Mn6In2Bi6Pd3 [P2/m, No. 10] by ML-r2SCAN+rVV10 -> shear modulus 22 GPa
V3Te2 [P4/m] by ML-r2SCAN meta-GGA -> shear modulus 26 GPa